# Learned estimates of DFT results for materials that may not exist (not first-principles results)

Within ML-GGA-PBEsol, the (0001) surface of Li5Ca2 [R-3m] is found to have a surface energy of 0.47 J/m².
LaOH [R3̄m, no. 166] was studied in ML-r²SCAN, where its electronic permittivity equals 4.49.
the 4H-SiC(0001̄)/Lu₃Si₅ interface was studied in ML-r2SCAN with HSE06 band edges (remark: this method failed a lab check), where its electron barrier equals 1.77 eV.
Li6Si2O7 [P-421m] was studied in ML-DFT-LDA, where its predicted band gap equals 5.12 eV.
Ga₉P₈N (010) [P1, no. 1] was studied in ML-r²SCAN, where its surface energy equals 0.83 J/m².
MoScAs₄ [Immm, no. 71] was studied in ML-r²SCAN, where its energy of formation equals -0.54 eV per atom.
FeRu₂B₂ (001) [C2/m, no. 12] was studied in ML-RPBE, where its adsorption energy of OH by RPBE equals -0.29 eV.
Within ML-HSE06 + spin-orbit coupling, In0.6875Al0.3125As0.75Sb0.25/AlSb on InP(110) (remark: this method failed a lab check) is found to have a hole barrier from the first layer into the second of -0.21 eV.
Within ML-r²SCAN, TlLuW2O8 [C2/c] is found to have an energy of formation of -2.58 eV per atom.
Fddd RuAl2(001) on Fm-3m Rb2S(110) was studied in ML-r2SCAN+rVV10 with HSE06 band edges, where its valence offset (film less substrate) equals 2.76 eV.
a Ga₀.₅₆₂₅In₀.₄₃₇₅As/In₀.₂₅Al₀.₇₅As₀.₈₁₂₅Sb₀.₁₈₇₅ heterostructure, strained to InP (001) was studied in ML-HSE06 + spin-orbit coupling (remark: this method failed a lab check), where its electron barrier from the first layer into the second equals 0.85 eV.
the InAs(110)/Mo₂S₃ interface was studied in ML-r²SCAN, where its interface energy equals 0.52 J/m².
amorphous Si67Al29Y4 oxide was studied in ML-HSE (remark: a learned potential made the glass), where its predicted gap with tail states equals 5.91 eV.
Within ML-r²SCAN, the ZnTe(001)/LaIr₅ interface is found to have an interface energy of -0.44 J/m².
Within ML-r²SCAN, a neutral vacant iron site in PdCoFe₂ [Imm2, no. 44] (Fe-rich) is found to have a defect formation energy of 1.43 eV.
Within ML-r²SCAN, TaTiSbO₆ [Cc, no. 9] is found to have a mean lattice thermal conductivity with one isotope of each element at 300 K by the Boltzmann equation in r2SCAN of 2.99 W/(m K).
W₂Tl₂O₇ [P2₁/c, no. 14] (at 300 K) was studied in ML-r²SCAN, where its isotopically pure lattice thermal conductivity equals 1.19 W/(m K).
Within ML-r2SCAN+rVV10 with HSE06 band edges, R3m GeTe(11-20) on R-3c Fe2O3(01-12) is found to have a valence offset (film less substrate) of 2.44 eV.
Within ML-HSE, In₂ZnP₂S [R3, no. 146] is found to have a predicted band gap of 1.72 eV.
Within ML-r²SCAN, glassy 65.8SiO₂–28.9Al₂O₃–5.4Ta₂O₅ (mol%) (remark: a learned potential made the glass) is found to have a formation energy of -2.98 eV/atom.
a PbGe₀.₇₅Ti₀.₂₅O₃/AgNbO₃ heterostructure, strained to LaAl₀.₅Ga₀.₅O₃ (001) was studied in an ML model of a dielectric-dependent hybrid + spin-orbit coupling (remark: this method failed a lab check), where its electron barrier from the first layer into the second equals -0.68 eV.
Within an ML model of a learned potential, amorphous Si74Cr26 oxide is found to have a density of 2.52 g/cm³.
CaSeO₄ [Ima2, no. 46] was studied in ML-r²SCAN, where its electronic permittivity by r2SCAN equals 2.94.
Within ML-r2SCAN+D3, glassy As₂₄In₆Se₇₀ (remark: a learned potential made the glass) is found to have a formation energy of -0.07 eV/atom.